Calculated results with some random noise added

With approximate HSE06, we obtain for the Si_Hf-Si_Hf complex in monoclinic hafnium(IV) oxide (P21/c) an E(+/0) - E_VBM of 1.13 eV.